Estimated by a model fitted to DFT

| formula | functional | remark | work of separation [J/m²] |
|---|---|---|---|
| hexagonal PtSb (101̄0)/P-AuBr (001) junction | surrogate r2SCAN+rVV10 | this method failed a lab check: work of separation | 0.3 |
| Fm-3m YSe(100) on Fm-3m Al(111) | surrogate r2SCAN+rVV10 | - | 1.22 |
| orthorhombic Zr₃AlN (021)/cubic LiCl (100) junction | surrogate r2SCAN+rVV10 | this method failed a lab check: work of separation | 0.71 |
| rhombohedral LaCuO₃ (011̄2)/orthorhombic Na₂S₅ (110) junction | surrogate r2SCAN+rVV10 | this method failed a lab check: work of separation | 1.44 |
| orthorhombic CaAg (111)/hexagonal Al₅C₃N (0001) junction | surrogate r2SCAN+rVV10 | this method failed a lab check: work of separation | 0.89 |
| R-3m Y2C(10-14) on P4/mbm Mo3B2(110) | surrogate r2SCAN+rVV10 | - | 3.25 |
| rhombohedral Bi₂Se₃ (0001)/hexagonal Mg₃BN₃ (101̄2) junction | surrogate r2SCAN+rVV10 | - | 1.04 |
| cubic AlP (110)/tetragonal CuGaSe₂ (110) junction | surrogate r2SCAN+rVV10 | - | 1.71 |
| orthorhombic W₂C (010)/rhombohedral LaAlO₃ (101̄1) junction | surrogate r2SCAN+rVV10 | this method failed a lab check: work of separation | 2.25 |
| monoclinic Y₂MoO₆ (010)/cubic SiGe (110) junction | surrogate r2SCAN+rVV10 | - | 1.67 |
| β-W (111)/cubic AcH₂ (111) junction | surrogate r2SCAN+rVV10 | - | 3.03 |
| hexagonal WS₂ (0001)/rhombohedral KLaO₂ (0001) junction | surrogate r2SCAN+rVV10 | - | 0.26 |